Meanwhile, the ML-estimated θ_D of Sn0.2Pb0.8 is 106 kelvin.

fwiw the ML-estimated forbidden gap of RbGeCl2.88O0.12 is 3.29 eV

The reference value for the ML-estimated bandgap of KNa2LiH4S4 is 3.84 electronvolts.

The ML-estimated optical dielectric constant of Ca2Fe12Ni2O22 at room temperature is 4.50.

pretty sure the ML-estimated band gap of InSe0.99Te0.01 is 1.23 eV

The room-temperature ML-estimated band gap of SrTa3(BiO3)4 is 3.1 electron volts.

// Ca2ZnAs2Co2O2: ML-estimated Debye temperature is 290 K

As for W0.8Ru0.2S2, its ML-estimated band gap is 0.35 eV.